Surrogate-model predictions (not simulated directly):

[ML-HSE06] Si0.83Ta0.17O1.703N0.255 glass (remark: a learned potential made the glass): predicted gap with tail states = 3.85 eV
[ML-r²SCAN] amorphous Si49Mg38Sr13 oxide (remark: a learned potential made the glass): predicted gap with tail states = 4.30 eV
[ML-r²SCAN] Mg0.67Si0.33O0.935N0.264 glass (remark: a learned potential made the glass): predicted gap with tail states = 3.07 eV
[ML-r2SCAN+D3] Sn20Sb9Se71 glass (remark: a learned potential made the glass): predicted gap without tail states = 1.19 eV
[ML-r2SCAN+D3] amorphous As27Si10Ga5S58 (remark: a learned potential made the glass): predicted gap without tail states = 2.13 eV
[ML-HSE06] Ge19Si31Se50 glass (remark: a learned potential made the glass): predicted gap without tail states = 2.15 eV
[ML-r²SCAN] amorphous Si0.63Ta0.28Ti0.09OxNy (N/(N+O) = 0.09) (remark: a learned potential made the glass): predicted gap with tail states = 2.78 eV
[ML-HSE06] amorphous Ge57Al43 oxynitride with 18% N (remark: a learned potential made the glass): predicted gap with tail states = 3.91 eV